Estimates from a network trained on simulations for materials that may not exist (not calculations)

(1-12)-oriented MgHg2MnSe4 surface in P-1 by ML-r2SCAN -> ionisation energy 5.75 eV
LuPd(111) (Pm-3m) deposited on yttrium oxide (110) (Ia-3) by ML-r2SCAN+rVV10 with HSE06 band edges (remark: this method failed a lab check) -> electron Schottky barrier 1.12 eV
Ge/Al0.4375Ga0.5625As on Si(001) by ML-HSE06 + spin-orbit coupling (remark: this method failed a lab check) -> CBO (Al0.4375Ga0.5625As − Ge) 0.05 eV
TiGa2Ge in I4/mmm, point defect V_{Ga}^×, Ga-rich limit by ML-r2SCAN -> E_f 0.28 eV
a-Si0.8La0.2O1.16N0.5–1L-MoTe2 interface by ML-r2SCAN with hybrid band edges (remark: a learned potential made the glass; this method failed a lab check) -> electron tunneling barrier 2.08 eV
zinc selenide–AlP1−xSbx (x = 0.5) heterointerface, (110) orientation, at the in-plane lattice constant of GaAs by ML-HSE06 + spin-orbit coupling (remark: this method failed a lab check) -> VBO (ZnSe − AlP0.5Sb0.5) -1.15 eV
tantalum nitride (100) (Fm-3m) with a titanium ditelluride (0001) (P-3m1) overlayer, lattice match 2 by ML-r2SCAN+rVV10 (remark: this method failed a lab check) -> separation work 1.15 J m-2
Cr4Al8Si3 in P-1 by ML-r2SCAN -> electrical resistivity at 300 K 85 μΩ-cm
Sr0.82Si0.11Zr0.07Ox glass by ML-r2SCAN+rVV10 (remark: a learned potential made the glass) -> formation energy -3.14 eV/atom
(302)-oriented Ta4WC4 surface in Pnma by ML-r2SCAN -> workfunction 3.79 eV
(0001)-oriented Ac14Ir12O45 surface in P-3 by ML-r2SCAN -> ionisation energy 3.68 eV
CaY2ThO6 in R3 by ML-HSE06 -> electronic contribution to the dielectric constant 3.65
Y4GaBS in Cmcm by ML-r2SCAN -> enthalpy of formation -0.91 eV/atom
Ca(AlF4)F in P4/n by ML-r2SCAN+U+rVV10 -> enthalpy of formation -3.92 eV/atom
monolayer phosphorene on Al(100) by ML-r2SCAN+rVV10 with HSE06 band edges (remark: this method failed a lab check) -> electron Schottky barrier 0.45 eV
Sb(0001) on TiSi2(111) (C54 structure) by ML-r2SCAN+rVV10 (remark: this method failed a lab check) -> ideal work of separation (W_sep) 0.65 J m-2